Learned estimates of DFT results for possibly hypothetical materials (not first-principles results).

[ML-HSE06] K2Pd(ClO3)4 in P21/c: predicted band gap = 3.91 eV
[ML-HSE06] Ba3In3Si2TaO14 in #150: predicted band gap = 4.68 eV
[ML-HSE06] Ga2TeSe2 in #12: predicted band gap = 1.49 eV
[ML-HSE06] Sc2Mo3O12 in #230: predicted band gap = 5.03 eV
[ML-HSE06] Ag2CaB6Te2 in #41: predicted band gap = 0.04 eV
[ML-HSE06] LiRuF4 in #14: predicted band gap = 2.61 eV
[ML-HSE06] P2S3 in #2: predicted band gap = 3.00 eV
[ML-HSE06] Ca5YMoO5NF6 in #1: predicted band gap = 3.75 eV
[ML-HSE06] CsCo2F6 in #141: predicted band gap = 0.05 eV
[ML-HSE06+D3] Sb4LiCu3Te2S2 in #3: predicted band gap = 0.72 eV
[ML-HSE06] Ba3Cd12Fe5B8O32 in #1: predicted band gap = 1.42 eV
[ML-HSE06] ThGe2O6 in #115: predicted band gap = 5.32 eV
[ML-HSE06] SmScBi6Se12 in #146 (remark: 4f levels left out): predicted band gap = 1.67 eV
[ML-HSE06] SrY2Zn2TeS5 in #53: predicted band gap = 2.11 eV
[ML-HSE06] WGa2 in #191: predicted band gap = 0.00 eV
[ML-HSE06] SbAsP3Se9 in #2: predicted band gap = 1.69 eV
[ML-HSE06] FrAuH2 in #166: predicted band gap = 3.29 eV
[ML-HSE06] Cs2NiTe2 in #65: predicted band gap = 1.63 eV
[ML-HSE06] ordered Ba0.5Sr0.5ZnF4 in #82: predicted band gap = 7.43 eV
[ML-HSE06] Be2Zn2Al3Rh5Se16 in #3: predicted band gap = 1.45 eV
[ML-HSE06] AlZr3N5 in #63: predicted band gap = 0.90 eV
[ML-HSE06] K2MgZr2Se6 in C2/m: predicted band gap = 1.94 eV
[ML-DD-r²SCANH with spin-orbit coupling] Li6InRh5O12 in #148: predicted band gap = 3.63 eV
[ML-HSE06] Rb10La2Ce5Np3Se20 in #134: predicted band gap = 1.82 eV